Estimates, from a fitted model

Columns: ML-estimated formation enthalpy [eV atom⁻¹]; ML-estimated volume per atom [Å³ per atom]; ML-estimated thermal conductivity λ [W m⁻¹ K⁻¹]
Ag₂I₆Re is -0.21 34 0.55
Bi₂FeS₄ is -0.42 23 1.09
Te₃Y₂ is -1.61 34 1.69
Cr₃Ga₂ is -0.12 13.5 5.3
LuMn2 is -0.15 16.8 5.6
H₆O₇SSr is -1.59 10.1 1.06
CaHfF6 is -4.10 18.4 4.52
As₃La₅ is -1.30 29 4.03
NbO₇Yb₃ is -3.53 12.7 1.59
Cl₂Ge is -0.91 26 1.57
BiBr₂I is -0.61 37 0.457